Estimated by a model fitted to DFT

ML-predicted HSE06 predicts that N_O–V_Hf in HfZrO₄ (hafnium zirconate) (Pc) (an ordered alloy) (remark: shallow levels aren't counted) has an ε(-1/-2) − Ev of 2.91 eV.
ML-HSE06 gives Ta migration by the vacancy mechanism in GaSb (F-43m) (zinc-blende, on Ga's site, paired with a vacancy of Ga, charge -2) a migration barrier of 2.01 eV.
surrogate HSE06 gives Al on Hf's site next to interstitial Hf in HfO2 (Pca21) (remark: shallow levels aren't counted) an ε(+1/0) − Ev of 4.91 eV.
ML-estimated HSE06 gives B on Zr's site next to Si on O's site in monoclinic ZrO2 (P21/c) (remark: shallow levels aren't counted) an ε(+6/+5) − Ev of 0.02 eV.